- Cr3Ge contact on GaN(000-1): ML-r2SCAN interfacial energy per unit area (γ_int) 2.35 J m⁻²